{"formula": "Al₀.₃₁₂₅Ga₀.₆₈₇₅As₀.₉₃₇₅Sb₀.₀₆₂₅/ZnSeTe (Te content 12.5%) heterostructure, strained to GaAs (110)", "xc": "ML-HSE06 + spin-orbit coupling", "remark": "this method failed a lab check", "conduction band offset ΔE_c (positive if lower in Al₀.₃₁₂₅Ga₀.₆₈₇₅As₀.₉₃₇₅Sb₀.₀₆₂₅) [eV]": -0.17}
{"formula": "amorphous Ta0.6Ga0.4O1.8N0.2 on Si", "xc": "ML-r2SCAN with hybrid band edges", "remark": "a learned potential made the glass; this method failed a lab check", "electron injection barrier [eV]": 0.64}
{"formula": "CaGa₄O₈Sr", "sg": "No. 1", "xc": "ML-r2SCAN", "shear modulus μ [GPa]": 35.3}
{"formula": "MAX-phase Ti₂AlN(0001)/cubic CsHgF₃(100) interface", "xc": "ML-r2SCAN+rVV10 with HSE06 band edges", "remark": "this method failed a lab check", "n-type Schottky barrier [eV]": -0.21}
{"formula": "Cr3Ga on β-Ga2O3(010)", "xc": "ML-r2SCAN with HSE06 band edges", "remark": "this method failed a lab check", "n-type Schottky barrier [eV]": 0.63}
{"formula": "benitoite-type barium zirconium silicate", "case": "zirconium-on-silicon antisite (ZrSi)", "xc": "ML-r2SCAN with HSE06 band edges", "remark": "further charges may be stable", "(1+/0) charge transition level above the VBM [eV]": 0.98}
{"formula": "As₄Se₄ (tetraarsenic tetraselenide)", "sg": "No. 14", "case": "sodium interstitial (Naᵢ)", "xc": "an ML model of the study of a defect (r2SCAN+rVV10, against HSE06's band edges)", "remark": "further charges may be stable", "defect formation energy at mid-gap under the most favorable growth conditions [eV]": 0.99}
{"formula": "NiSb₂ contact to Ge(100)", "xc": "ML-r2SCAN with HSE06 band edges", "remark": "this method failed a lab check", "n-type Schottky barrier [eV]": 0.67}
{"formula": "CoGe₃Hf₃", "sg": "No. 12", "case": "(310) slab", "xc": "ML-r2SCAN", "E_surf [J/m²]": 1.70}
{"formula": "monolayer h-BN on NiSi2(111)", "xc": "ML-r2SCAN+rVV10 with HSE06 band edges", "remark": "this method failed a lab check", "n-type Schottky barrier [eV]": 3.20}
{"formula": "amorphous Si66Mg18B16 oxide", "xc": "ML-r2SCAN with HSE06's shift", "remark": "a learned potential made the glass; this method failed a lab check", "estimated Tauc gap [eV]": 6.91}
{"formula": "Na₂Zn(H₂P₂O₇)₂·2H₂O", "sg": "No. 2", "case": "zinc-on-sodium antisite (ZnNa), in the growth that favours it most", "xc": "ML-r2SCAN with HSE06 band edges", "remark": "further charges may be stable", "ΔH_f (E_F = E_VBM + E_g/2) [eV]": 1.72}